Surrogate-model predictions

Q: What does ML-predicted HSE06 give for a pair made of lithium incorporated on the hafnium sublattice and sulfur incorporated on the oxygen sublattice in monoclinic hafnium(IV) oxide?
A: The binding energy of the complex (positive = bound) for Li_{Hf}′ + S_{O}^{••} → (Li_{Hf}-S_{O})^{•} is 4.89 eV.